Estimates, from a fitted model

For each compound: ML-estimated thermal conductivity κ [W m⁻¹ K⁻¹]; ML-estimated point of fusion [K]; ML-estimated atomic volume [Å³]; ML-estimated bulk modulus [GPa]; ML-estimated Debye temperature [K]
GdFSeO4 (Pnma) 2.16, 1200, 14.8, 67, 310
Sn0.98Ge0.05Te 2.21, 980, 32, 37.7, 200
In3GaSb4 6.2, 820, 33, 48.8, 220
SrBiPbS3Cl 0.67, 1100, 26, 38.9, 210
Ba0.64Sr0.36F2 3.19, 1600, 18.4, 59, 310
CdGeAs1.96Sn0.04 4.30, 940, 25, 69, 250
P2O 13.3, 730, 19.5, 16.1, 310
Rb2SiBr6 0.496, 740, 32, 13.0, 130
RbCuPtF5 1.48, 900, 15.7, 32.5, 210
Ba3Zr2Te7 0.52, 1600, 35, 40.8, 180
Ag2YErF8 1.17, 1100, 13.9, 82, 290
Mn0.75Zn0.25F2 3.13, 1300, 12.6, 90, 390
RbCrH4O2F4 (C2/c) 1.19, 700, 11.7, 25.6, 310
Ca2.98Al2Si3Ge0.02H0.28O12 5.6, 1900, 10.3, 163, 810
Zr0.9Sc0.1O1.9524 3.43, 2400, 11.5, 185, 570
CuIn2S4 (Fd-3m) 2.03, 1200, 21, 75, 260
Li8SiSe6 1.74, 1200, 19.5, 33.9, 290
EuS6V2 2.12, 1300, 19.6, 56, 280
NdMnNi4 16.9, 1500, 14.5, 126, 310
Er2CdO4 3.72, 2100, 14.5, 140, 340
CaF3Na 3.66, 1300, 13.8, 57, 460
NaAg5Te3 0.223, 1000, 24, 40.2, 140
Cs6CaTi3In2O13 0.94, 1500, 18.9, 58, 270
Rb7Bi2Pt2Br17 0.298, 760, 34, 14.0, 120